compound  symmetry  case  method  E_vac − E_VBM [eV]
Be3ScN3 (01-12)  R-3  -  ML-r2SCAN  4.37
Li2Mo3S4 (-111)  P1  -  ML-r2SCAN  4.50
Be7Sn28GeS36 (10-1)  P2/m  -  ML-r2SCAN+rVV10  4.72
Y2MnGaO5 (010)  Ima2  -  ML-r2SCAN  4.46
UCr2Ca3O12  C2/c  (111) surface  ML-r2SCAN  6.94
Pt3Ta2S8 (121)  I41/a  -  ML-r2SCAN+U  5.68
Ru2SO7 (010)  Pmn21  -  ML-r2SCAN+rVV10  7.50
Mg5Se4S  R3m  (11-20) surface  ML-r2SCAN  6.41
ZnMoPbSO6 (10-1)  P21  -  ML-r2SCAN  6.41
BaCrO4 (001)  I41/a  -  ML-r2SCAN  7.00
LiGaSi2N4 (010)  Pmn21  -  ML-r2SCAN  5.48
CsFeMoO5  Pnma  (100) surface  ML-r2SCAN  5.55